# Surrogate-model predictions (not calculations)

ML-r2SCAN meta-GGA gives Ga3FeCo6Ru2C3 in P2/m a μ_0M_s of 0.03 T.